Estimated by a model fitted to DFT

According to ML-r2SCAN+rVV10, a tetragonal Ti$_{2}$N(111)/rhombohedral Ti$_{2}$O$_{3}$(11$\bar{2}$0) stack has a work of separation W$_{sep}$ of 2.74 J/m2.
According to ML-r2SCAN+rVV10, a cubic BaSnO$_{3}$(100)/orthorhombic CrSBr(001) stack has a work of separation W$_{sep}$ of 0.34 J/m2.
According to ML-r2SCAN+rVV10, a fcc Pt(111)/orthorhombic NiGe(011) stack has a work of separation W$_{sep}$ of 3.48 J/m2.
At the ML-r2SCAN+rVV10 level, an orthorhombic PtGe(001)/hexagonal WN(10$\bar{1}$0) stack shows a work of separation W$_{sep}$ of 1.24 J/m2.
At the ML-r2SCAN+rVV10 level, a tetragonal SrS$_{2}$(001)/tetragonal CdZnTe$_{2}$(100) [zincblende (110)] stack shows a work of separation W$_{sep}$ of 0.55 J/m2.
According to ML-r2SCAN+rVV10, a hexagonal TaB$_{2}$(10$\bar{1}$1)/cubic CdSe(111)A stack (remark: this method failed a lab check: work of separation) has a work of separation W$_{sep}$ of 0.92 J/m2.
At the ML-r2SCAN+rVV10 level, a SiO$_{2}$(001) (P4$_{1}$2$_{1}$2)/orthorhombic CaBr$_{2}$(010) stack shows a work of separation W$_{sep}$ of 1.38 J/m2.
According to ML-r2SCAN+rVV10, Mg(0001) on Si3N4(10−10) (α-silicon nitride structure) (remark: this method failed its lab check) has a work of separation W$_{sep}$ of 2.25 J/m2.